Surrogate-model predictions

ML-predicted hybrid DFT (HSE06) predicts that the (O$_{\mathrm{As}}$ + Sn$_{\mathrm{B}}$) complex in cubic BAs (remark: shallow levels aren't counted) has a transition level above valence band (+1/0) of 0.48 eV. ML-estimated hybrid DFT (HSE06) gives Nb on Hf's site next to O on Hf's site in monoclinic HfO2 in P21/c (remark: shallow levels aren't counted) a transition level above valence band (+2/+1) of 1.15 eV. estimated DFT (r2SCAN) gives Cd$_{\mathrm{i}}$ migration in SiO$_{2}$ in #154 (α-quartz, q=0) a migration barrier of 0.17 eV. estimated hybrid DFT (HSE06) gives Cd on La's site next to a vacancy of O in rhombohedral LaAlO3 in R-3c a binding energy (positive if they attract) (Cd_La(0) + v_O(+2) → Cd_La–v_O(+2)) of 0.51 eV.